Compound; Symmetry; System; Method; Remark; Result
CaO₈P₂W; #123; -; ML-r²SCAN+U; -; shear modulus 44.2 GPa
Ge0.9375Sn0.0625/MgS on InP(001); -; -; ML-HSE06+SOC; this method failed a lab check; conduction-band edge of MgS above that of Ge₀.₉₃₇₅Sn₀.₀₆₂₅ 0.92 eV
Ga₂KNaO₁₂Zr₄; #2; -; ML-r²SCAN+rVV10; -; enthalpy of formation -3.05 eV atom⁻¹
AgMgVO4; Pnma; N on O's site; ML-r²SCAN with HSE06 band edges; further charges may be stable; transition level ε(0/-) measured from the VBM 1.32 eV